Ga2NaKSe4 (Pmm2) / ML-r2SCAN / predicted energy band gap: 1.52 eV
CaPo (Fm-3m) / ML-HSE06 / ion-clamped dielectric constant: 6.81
Fe13Tc3 (Amm2), (102) face / ML-r2SCAN / specific surface energy: 2.74 J m-2
TiHf3As (C2/m) / ML-r2SCAN / shear modulus: 63 GPa
a-H20N12Si68 (ρ = 2.481 g/cm³) / ML-r2SCAN+rVV10 (remark: a learned potential made the glass) / energy of formation from the elements: 0.02 eV atom⁻¹
ordered In0.25Ga0.75Sb (Ccc2) / ML-r2SCAN+rVV10 / conduction-band effective mass: 0.055 m_0
CsNaAu2F8 (Pc), interstitial F / ML-r2SCAN with HSE06 band edges (remark: further charges may be stable) / (0/+1) thermodynamic transition level above the valence band edge: 1.06 eV
Sn3Sr12As2Se3S15 (P-1), temperature: 300 K / ML-r2SCAN / isotopically pure κph: 1.08 W/m-K